# Neural-network predictions for materials that may not exist (not first-principles results)

Within ML-r2SCAN+rVV10 with HSE06 band edges, monolayer PbI2 on Ir(111) (remark: this method failed a lab check) is found to have an electron barrier of 0.38 eV.
1L-α-In₂Se₃ (octahedral In down) contacted by RhTe₂ was studied in ML-r2SCAN+rVV10 with HSE06 band edges (remark: this method failed a lab check), where its electron barrier equals -0.15 eV.
1L-MoTe₂ contacted by Rh(111) was studied in ML-r2SCAN+rVV10 with HSE06 band edges (remark: this method failed a lab check), where its electron barrier equals 0.81 eV.
Within ML-r2SCAN+rVV10 with HSE06 band edges, 1L-SnO contacted by HfTe₂ (remark: this method failed a lab check) is found to have an electron barrier of 2.63 eV.